Surrogate-model predictions

[ML-estimated HSE06] wurtzite gallium nitride, Sr on the Ga site next to a vanadium interstitial: E_bind for neutral pair from neutral constituents (isolated defects minus complex) = 3.18 eV
[surrogate HSE06] diamond-cubic Ge [Fd-3m], first-neighbour pair formed by interstitial Li and O at an interstitial site: complex binding energy for total charge +1 = 0.38 eV
[ML-estimated HSE06] zinc-blende InP [F-43m], Mn interstitial and Sc on the In sublattice on neighbouring sites: pair binding energy for a Fermi level at mid-gap = 0.22 eV
[ML-HSE06] zinc-blende GaP, Mg-on-Ga substitution paired with the C-on-Ga substitution at nearest-neighbour distance: binding energy for all-neutral constituents = 2.23 eV
[surrogate HSE06] zinc-blende GaAs, Ti_Ga-V_Ga complex: pair binding energy (Ti_Ga(+1) + v_Ga(-2) → Ti_Ga–v_Ga(-1)) = 0.81 eV
[ML-predicted HSE06] bixbyite Y2O3, nickel replacing an yttrium atom next to strontium substituting for yttrium: binding energy (positive if they attract) (Ni_Y(-2) + Sr_Y(-1) → Ni_Y–Sr_Y(-3)) = -0.26 eV
[ML-HSE06] zinc-blende SiGe, substitutional bismuth on the germanium sublattice next to a sodium interstitial, an ordered alloy: binding energy at E_F = mid-gap = -0.26 eV
[ML-predicted HSE06] wurtzite AlN [P63mc], extra O atom between lattice sites directly beside B occupying one Al site: binding energy of the neutral pair = 0.98 eV
[ML-estimated HSE06] c-In2O3, nearest-neighbor pair of a S_O substitution and a nitrogen atom occupying an oxygen site: association energy for N_O(+1) + S_O(+2) → N_O–S_O(+3) = 1.53 eV
[ML-HSE06] hexagonal GeO2, C on O's site next to Ga on O's site: binding energy (positive if they attract) (C_O(+2) + Ga_O(+3) → C_O–Ga_O(+5)) = -0.8 eV
[ML-predicted HSE06] silicon, P substituting for Si beside Mg replacing a Si atom: complex binding energy, Mg_Si(0) + P_Si(+1) → Mg_Si–P_Si(+1) = 0.97 eV
[ML-HSE06] monoclinic HfO2 [P21/c], In on Hf's site next to a vacancy of Hf: binding energy (positive if they attract) (In_Hf(-1) + v_Hf(+1) → In_Hf–v_Hf(0)) = 0.62 eV
[surrogate HSE06] bixbyite Sc2O3, F_O-Ga_O complex: binding energy (positive if they attract) (F_O(+1) + Ga_O(+3) → F_O–Ga_O(+4)) = -0.38 eV
[surrogate HSE06] C [Fd-3m], interstitial K with Al substituting for C as its nearest neighbour: pair binding energy for a Fermi level at mid-gap = 1.25 eV
[estimated HSE06] rutile SnO2, complex of Ge in place of one Sn atom and a S atom occupying an O site: neutral-state association energy = 0.34 eV
[surrogate HSE06] 2H-MoS2 [P63/mmc], nearest-neighbor pair of an extra, interstitial beryllium atom and hafnium replacing a molybdenum atom: binding energy of the neutral pair = 3.34 eV